Estimates, from a fitted model

ML-estimated transverse sound velocity [km·s⁻¹]:
CoSbY = 2.67
Ce₃GeN = 2.42
Ge₂HfLu = 2.42
Y₀.₀₃₈Ca₀.₉₁₂Ru₄Sb₁₂ = 2.53
Cd₃Cr = 1.84
cubic BErPt (F4̄3m, no. 216) = 1.97
Sb₂Sn₂TiZn = 2.34
tetragonal Mn₅PbSn₂ (I4/mcm, no. 140) = 2.28
Ag₁₀Cr₃Cu₂Ge₂O₂₀ = 1.81
Zr₁.₁₂Ir₀.₉₇₀₂Ni₀.₀₀₉₈Sb₀.₉ = 2.52
monoclinic W₀.₉₈Ir₀.₀₂O₂ (P2₁/c, no. 14) = 3.03
GaNZr₂ = 3.70
Rb2In6Si3I2O21 = 2.68
Al₁.₂Y₀.₈Na₀.₃O₂.₉₂ = 4.14
Ba3Si3Sb2PtO13 = 2.39
Cd₀.₈₄SiMn₀.₁₆As₂ = 2.43
KSe = 1.78
Ni₀.₉₅₈₈Ga₀.₀₆₁₂O₂ = 3.29
Fe₂S₃ = 2.91
Al₄NaO₁₂Ta₃ = 3.72
Cu3C = 2.66
C₁₀Ge₃Sn₂Zr₁₅ = 4.01
K₂S₄TaTl = 1.45
K2As2Se9Bi2 = 1.45
C2/c CaMg(GeS3)2 = 2.75
CrF₆ = 1.66
Ni₄Sb₄.₁₈Si₇.₈₂ = 3.06
Ge₂MgO₆Sr = 3.44
NiPSe₁.₃S₁.₇ = 2.27
Al0.9Cd0.1 = 2.98
S2ONi4As4 = 2.96
Nb₄Ni₅O = 3.15